Task: estimate the ML-r²SCAN with HSE06 band edges result for oxygen-site nitrogen in AlLaO₆Te [P-31c, no. 163] (optimal growth conditions for forming the defect) (remark: further charges may be stable).
Answer: formation energy with the Fermi level at midgap 4.20 eV

Q: What does an ML model of the study of a defect (r²SCAN, against HSE06's band edges) give for interstitial neon in Ba₅CaO₆ (barium calcium oxide) [C2/m, no. 12] (remark: further charges may be stable)?
A: The defect formation energy E_f (EF at midgap, most favorable chemical potentials) is 1.61 eV.

Q: What does ML-r²SCAN with HSE06 band edges give for Br on S's site in Y2ZnS4 [Pnma] (in the growth that favours it most) (remark: further charges may be stable)?
A: The formation energy with the Fermi level at midgap is -0.08 eV.

Q: What does ML-r²SCAN with HSE06 band edges give for Ca on O's site in KNaLaNbO5 [P4/nmm] (in the growth that favours it most) (remark: further charges may be stable)?
A: The formation energy with the Fermi level at midgap is 0.70 eV.

Task: estimate the ML-r²SCAN with HSE06 band edges result for interstitial copper in GeMg₂Te₄ [Pnma, no. 62] (optimal growth conditions for forming the defect) (remark: further charges may be stable).
Answer: formation energy with the Fermi level at midgap 0.61 eV

Q: What does ML-r²SCAN with HSE06 band edges give for a lanthanum-site vacancy in LaS₇Tb₃Te [P6₃, no. 173] (optimal growth conditions for forming the defect) (remark: further charges may be stable)?
A: The formation energy with the Fermi level at midgap is 1.08 eV.

Q: What does ML-r²SCAN+rVV10 with HSE06 band edges give for a strontium-on-magnesium antisite in SrMg₂P₂ (strontium magnesium phosphide) [P-3m1, no. 164] (optimal growth conditions for forming the defect) (remark: further charges may be stable)?
A: The formation energy with the Fermi level at midgap is 1.16 eV.

Q: What does ML-r²SCAN with HSE06 band edges give for a thallium-on-sulfur antisite in Au₂Cd₂Rh₂S₉Tl₂ [P-1, no. 2] (optimal growth conditions for forming the defect) (remark: further charges may be stable)?
A: The formation energy with the Fermi level at midgap is 2.01 eV.

Q: What does an ML model of the study of a defect (r²SCAN+rVV10, against HSE06's band edges, with one trapped carrier's self-interaction removed) give for interstitial hydrogen in magnesium telluride [F-43m, no. 216] (remark: further charges may be stable)?
A: The defect formation energy E_f (EF at midgap, most favorable chemical potentials) is 1.96 eV.

Task: estimate the ML-r²SCAN+rVV10 with HSE06 band edges result for a selenium-on-iron antisite in BaFe₂Se₄ (barium iron selenide) [I422, no. 97] (optimal growth conditions for forming the defect) (remark: further charges may be stable).
Answer: formation energy with the Fermi level at midgap 1.51 eV

Q: What does ML-r²SCAN with HSE06 band edges give for a sodium-on-titanium antisite in Ba₂LaNaO₁₂Ti₄ [I4/mmm, no. 139] (optimal growth conditions for forming the defect) (remark: further charges may be stable)?
A: The formation energy with the Fermi level at midgap is 1.88 eV.

Q: What does ML-r²SCAN with HSE06 band edges give for a lanthanum-site vacancy in AsLa₃O₇ [P-1, no. 2] (optimal growth conditions for forming the defect) (remark: further charges may be stable)?
A: The formation energy with the Fermi level at midgap is 1.53 eV.

Q: What does ML-r²SCAN+rVV10 with HSE06 band edges give for oxygen-site gallium in laurionite-type barium hydroxide iodide (optimal growth conditions for forming the defect) (remark: further charges may be stable)?
A: The formation energy with the Fermi level at midgap is 4.01 eV.

Q: What does an ML model of the study of a defect (r²SCAN+rVV10, against HSE06's band edges) give for interstitial fluorine in K₂PuSe₃ (potassium plutonium selenide) [C2/m, no. 12] (remark: further charges may be stable)?
A: The defect formation energy E_f (EF at midgap, most favorable chemical potentials) is 0.91 eV.

Task: estimate the ML-r²SCAN with HSE06 band edges result for a strontium-site vacancy in Sr₂PdMoO₆ (strontium palladium molybdenum oxide) [C2/m, no. 12] (optimal growth conditions for forming the defect) (remark: further charges may be stable).
Answer: formation energy with the Fermi level at midgap 2.03 eV

Q: What does ML-r²SCAN with HSE06 band edges give for a tantalum interstitial in TlTaSe₃ (thallium tantalum selenide) [Pnma, no. 62] (optimal growth conditions for forming the defect) (remark: further charges may be stable)?
A: The formation energy with the Fermi level at midgap is 0.88 eV.

Q: What does an ML model of the study of a defect (r²SCAN, against HSE06's band edges) give for interstitial N in CuBC4N4 [P-43m] (remark: further charges may be stable)?
A: The defect formation energy E_f (EF at midgap, most favorable chemical potentials) is 2.17 eV.

Q: What does ML-r²SCAN+rVV10 with HSE06 band edges give for a tellurium-on-oxygen antisite in Bi₄O₃Te₃ [Pmc2₁, no. 26] (optimal growth conditions for forming the defect) (remark: further charges may be stable)?
A: The formation energy with the Fermi level at midgap is 2.17 eV.

Q: What does ML-r²SCAN with HSE06 band edges give for silicon-site indium in AgLa₃S₇Si [P6₃, no. 173] (optimal growth conditions for forming the defect) (remark: further charges may be stable)?
A: The formation energy with the Fermi level at midgap is 0.07 eV.

Q: What does ML-r²SCAN with HSE06 band edges give for lanthanum-site terbium in SrLa₂O₄ (strontium lanthanum oxide) [Fd-3m, no. 227] (optimal growth conditions for forming the defect) (remark: further charges may be stable)?
A: The formation energy with the Fermi level at midgap is 0.20 eV.

Task: estimate the ML-r²SCAN+rVV10 with HSE06 band edges result for sulfur-site silicon in SSeZr [P3m1, no. 156] (optimal growth conditions for forming the defect) (remark: further charges may be stable).
Answer: formation energy with the Fermi level at midgap 2.44 eV

Task: estimate the ML model of the study of a defect (r²SCAN+rVV10, against HSE06's band edges) result for interstitial hydrogen in Be₂CuGaHg₂Te₆ [C2, no. 5] (remark: further charges may be stable).
Answer: defect formation energy E_f (EF at midgap, most favorable chemical potentials) 1.77 eV

Q: What does ML-r²SCAN+rVV10 with HSE06 band edges give for bromine-site selenium in CsNb₄Br₁₁ (cesium niobium bromide) [Pmma, no. 51] (optimal growth conditions for forming the defect) (remark: further charges may be stable)?
A: The formation energy with the Fermi level at midgap is 0.33 eV.

Q: What does ML-r²SCAN with HSE06 band edges give for an oxygen-site vacancy in C₁₅H₁₁NO₄S [P-1, no. 2] (optimal growth conditions for forming the defect) (remark: further charges may be stable)?
A: The formation energy with the Fermi level at midgap is 0.39 eV.

Q: What does ML-r²SCAN with HSE06 band edges give for aluminum-site cobalt in Ga₇AlAs₈ (gallium aluminum arsenide) [F-43m, no. 216] (optimal growth conditions for forming the defect) (remark: further charges may be stable)?
A: The formation energy with the Fermi level at midgap is 0.88 eV.

Task: estimate the ML-r²SCAN with HSE06 band edges result for oxygen-site iodine in La₃FeO₆ (lanthanum iron oxide) [Cmc2₁, no. 36] (optimal growth conditions for forming the defect) (remark: further charges may be stable).
Answer: formation energy with the Fermi level at midgap 2.13 eV

Q: What does ML-r²SCAN with HSE06 band edges give for thulium-site magnesium in double perovskite Ba₂NbO₆Tm (optimal growth conditions for forming the defect) (remark: further charges may be stable)?
A: The formation energy with the Fermi level at midgap is -0.54 eV.

Task: estimate the ML-r²SCAN with HSE06 band edges result for an oxygen interstitial in CaNd₂O₄ (calcium neodymium oxide) [Fd-3m, no. 227] (optimal growth conditions for forming the defect) (remark: further charges may be stable).
Answer: formation energy with the Fermi level at midgap 1.20 eV

Task: estimate the ML-r²SCAN+rVV10 with HSE06 band edges result for a barium-on-strontium antisite in Ba₃N₂Sb₂Sr₃ [P6₃/mmc, no. 194] (optimal growth conditions for forming the defect) (remark: further charges may be stable).
Answer: formation energy with the Fermi level at midgap 0.20 eV

Task: estimate the ML model of the study of a defect (r²SCAN, against HSE06's band edges, with one trapped carrier's self-interaction removed) result for germanium-site aluminum in Cd₃Ge₂O₇ [P2₁/c, no. 14] (remark: further charges may be stable).
Answer: defect formation energy E_f (EF at midgap, most favorable chemical potentials) 1.46 eV

Q: What does ML-r²SCAN+rVV10 with HSE06 band edges give for Ba on Rb's site in Rb3Ce2ScS6 [C2/m] (in the growth that favours it most) (remark: further charges may be stable)?
A: The formation energy with the Fermi level at midgap is -0.06 eV.

Task: estimate the ML-r²SCAN with HSE06 band edges result for Nb on Mo's site in CaMoO4 [P2/c] (in the growth that favours it most) (remark: further charges may be stable).
Answer: formation energy with the Fermi level at midgap 1.49 eV